Estimates from a network trained on simulations

| Crystal | Symmetry | System | Theory | Isotope-pure κph at T = 300 K, averaged over directions (BTE, r2SCAN) [W/m·K] |
|---|---|---|---|---|
| NaCa₄ReTe₃WO₂₀ | C2, #5 | temperature: 300 | ML-DFT-r2SCAN | 2.2 |